Machine-learning estimates, not calculations

compound, symmetry, case, method, remark, result
fluorite CaF2, -, vacancy of F next to interstitial O, ML-estimated HSE06, shallow levels aren't counted, ε(+2/+1) referenced to the valence band edge 0.79 eV
diamond, -, copper substituting for carbon paired with substitutional silicon on the carbon sublattice, ML-HSE06, -, complex binding energy with E_F at the valence band's top 1.52 eV
alpha-Al2O3, R-3c, nearest-neighbour configuration of a single Lu atom replacing Al and Si occupying one Al site, ML-predicted HSE06, shallow levels aren't counted, -1/-3 charge-state transition energy above the VBM 7.68 eV
cuprite Cu2O, -, complex of hafnium in place of one copper atom and a vacant oxygen site, ML-predicted HSE06, -, "complex binding energy, Hf_Cu(0) + v_O(0) → Hf_Cu–v_O(0) 0.32 eV"
zinc-blende InP, -, Be on In's site next to Li on In's site, ML-HSE06, shallow levels aren't counted, thermodynamic charge transition level (-1/-2) from the valence band 0.52 eV
rhombohedral LaAlO3, R-3c, Mg_La-Mn_Al pair, surrogate HSE06, -, Fermi-level-dependent binding energy at mid-gap 0.29 eV
β-Ga2O3, C2/m, nearest-neighbour configuration of an extra N atom between lattice sites and Sc at a site normally held by Ga, estimated HSE06, shallow levels aren't counted, transition level above valence band (0/-1) 2.69 eV
diamond cubic Si, Fd-3m, Si vacancy as a nearest neighbour of the Mn_i defect, ML-predicted HSE06, shallow levels aren't counted, location of ε(+1/0) above the valence band edge 0.36 eV
wurtzite GaN, -, Hf replacing a Ga atom paired with a Ga atom at an interstitial site, surrogate HSE06, shallow levels aren't counted, ε(+4/+2) referenced to the valence band edge 1.52 eV
"crystalline InGaZnO4, with Ga and Zn ordered in rows", -, O_Zn-Si_Ga pair, estimated HSE06, -, neutral binding energy 0.89 eV
orthorhombic Si2N2O, -, substitutional Zn on the Si site and a single Zn atom replacing Si on neighbouring sites, surrogate HSE06, shallow levels aren't counted, "+1/0 level, VBM-referenced 0.16 eV"
2H-WS2, -, W monovacancy and the Ti-on-W substitution side by side, surrogate HSE06, shallow levels aren't counted, transition level for -2/-3 relative to the VBM 1.34 eV